These calculated values have been blurred a little, so none is exact

compound, space group, case, method, remark, result
Si, Fd-3m, "Br migration by the interstitial mechanism, diamond-cubic, charge +1", approximate r2SCAN meta-GGA, "The program warned of excitonic_instability at the lowest form or on the highest hop, so an electronic state may not be the lowest; At the highest saddle the closed shell isn't the lowest electronic state; If the spin changes on the way, to 2 unpaired electrons, the barrier in r2SCAN in the smaller cell could be as low as 1.60 eV", E_mig for 3D diffusion 1.58 eV
alpha-aluminium oxide, "R3̄c, no. 167", N–C complex (NO–CO), approximate HSE06 hybrid DFT, -, (3-/2-) charge transition level above the VBM 5.3 eV
3C-carborundum, -, vacancy–B complex (VC–BSi), approximate HSE06 hybrid DFT, -, "complex binding energy (B_Si[-] + V_C[2+] → (B_Si-V_C)[+], isolated defects minus complex) 2.27 eV"
monoclinic hafnium dioxide, "P2₁/c, no. 14", Si–N complex (SiHf–NO), approximate HSE06 hybrid DFT, -, (-/2+) charge transition level above the VBM 2.34 eV